Surrogate-model predictions

Q: What does ML-predicted r2SCAN give for Au-site S with an adjacent Au vacancy in Au (fcc)?
A: The migration barrier is 0.29 eV.

Task: estimate the ML-HSE06 result for diffusing W interstitials in charge state +3 in Cu2O (cuprite).
Answer: migration barrier 1.36 eV

Task: estimate the surrogate r2SCAN result for Fe_Ga–V_Ga pair in charge state -2 in wurtzite GaN.
Answer: hopping barrier for long-range diffusion 2.16 eV

Q: What does ML-r2SCAN give for migration of interstitial chromium in SiO2 [P3221] (α-quartz, charge +1)?
A: The migration barrier is 0.33 eV.

Q: What does ML-predicted HSE06 give for the +2 state of interstitial N in zinc-blende InP?
A: The migration energy is 1.6 eV.

Task: estimate the ML-estimated r2SCAN result for diffusing Ca interstitials with charge +2 in Hf0.5Zr0.5O2 in hafnia's polar orthorhombic form, with Hf and Zr in alternate (001) planes.
Answer: migration barrier 2.2 eV

Q: What does ML-predicted r2SCAN give for mobile interstitial B with charge +1 in Ga2O3 (β-phase)?
A: The diffusion barrier is 1.15 eV.

Task: estimate the ML-estimated r2SCAN result for Mn_i [+2] in Ge (diamond-cubic).
Answer: migration barrier 0.51 eV